{"compound": "KAuS5", "space_group": "P312", "method": "ML-r2SCAN", "optical dielectric constant calculated with r2SCAN": 4.9}
{"compound": "Cs6ThAs6Pd2O24", "space_group": "R-3", "method": "ML-HSE06", "optical dielectric constant": 3.0}
{"compound": "Ba6Ga2Al4O15", "space_group": "Cc", "method": "ML-r2SCAN", "optical dielectric constant calculated with r2SCAN": 3.3}
{"compound": "RbKBa5Nb8O26", "space_group": "P4/mmm", "method": "ML-HSE06", "optical dielectric constant": 4.3}
{"compound": "KTbTe2", "space_group": "R-3m", "method": "ML-r2SCAN", "optical dielectric constant calculated with r2SCAN": 6.0}
{"compound": "SrBi2SnO6", "space_group": "P-1", "method": "ML-HSE06", "optical dielectric constant": 4.4}
{"compound": "Ac2CoO4", "space_group": "I4/mmm", "method": "ML-r2SCAN+U and PBEsol+U", "optical dielectric constant": 5.3}
{"compound": "LiLaTiSiO6", "space_group": "Cm", "method": "ML-r2SCAN", "optical dielectric constant calculated with r2SCAN": 4.3}
{"compound": "Li5VO(SeO4)2", "space_group": "Ibam", "method": "ML-HSE06", "optical dielectric constant": 3.0}
{"compound": "Rb3AsTeS3", "space_group": "Pnma", "method": "ML-HSE06", "optical dielectric constant": 3.5}
{"compound": "Te3GeO7", "space_group": "P21/m", "method": "ML-HSE06", "optical dielectric constant": 4.3}
{"compound": "Cu2GeO2S", "space_group": "Cmc21", "method": "ML-r2SCAN", "optical dielectric constant": 6.6}